Ti₁₂Fe₃Ni (RT): ML-estimated Youngs modulus = 123 gigapascals
HfSiTaNbC₄ (RT): ML-estimated Youngs modulus = 351 gigapascals
CuMo₃Br₂N₆O₃₀ (RT): ML-estimated polycrystalline shear modulus = 8 GPa
Ga₂S₁₅Br₁₅ (RT): ML-estimated Debye temperature θ_D = 132 K
Yb₂Ni₃Se₂ (I2₁3) (RT): ML-estimated lattice constant a = 7.1 Å
Tb₂CrTaO₇ (RT): ML-estimated incompressibility = 190 GPa
Sm₁.₄Nd₀.₆CuO₄ (RT): ML-estimated high-frequency dielectric constant = 7.0
K₃Sb₂NO₆ (RT): ML-estimated refractive index = 1.72